Estimated by a model fitted to DFT

## PdCoO2(01-12) on top of YPt3(100)
ML-estimated r2SCAN+rVV10 results
work of separation: 2.56 J/m²

## Ta3B2(100) on top of dicobalt silicide (101)
ML-estimated r2SCAN+rVV10 results
work of separation: 5.14 J/m²

## palladium(111) on top of Nb3Al2C(110)
ML-estimated r2SCAN+rVV10 results
work of separation: 4.62 J/m²

## Gd2BiO2(101) on top of LaZn(110)
ML-estimated r2SCAN+rVV10 results
work of separation: 1.76 J/m²

## hafnium nitride (100) on top of orthorhombic barium titanate (010)
ML-estimated r2SCAN+rVV10 results
remark: this method failed a lab check: work of separation
work of separation: 1.94 J/m²

## P21/m TiS3(10-1) on P41212 SiO2(001)
ML-estimated r2SCAN+rVV10 results
work of separation: 0.88 J/m²

## LaGa2(0001) on top of Ir4Si5(100)
ML-estimated r2SCAN+rVV10 results
work of separation: 2.8 J/m²

## cubic zirconia(111) on top of neodymium phosphate (001)
ML-estimated r2SCAN+rVV10 results
work of separation: 1.39 J/m²

## SrAg5(11-21) on top of potassium trisulfide (010)
ML-estimated r2SCAN+rVV10 results
remark: this method failed a lab check: work of separation
work of separation: 1.35 J/m²

## iridium(111) on top of neodymium oxychloride (001)
ML-estimated r2SCAN+rVV10 results
remark: this method failed a lab check: work of separation
work of separation: 0.51 J/m²

## Rh(001) on TiSi2(010) (C54 structure)
ML-estimated r2SCAN+rVV10 results
remark: this method has passed no lab check, and failed one on pairs that react
work of separation: 5.27 J/m²

## LaZn5(10-10) on top of holmium nitride (100)
ML-estimated r2SCAN+rVV10 results
remark: this method failed a lab check: work of separation
work of separation: 1.67 J/m²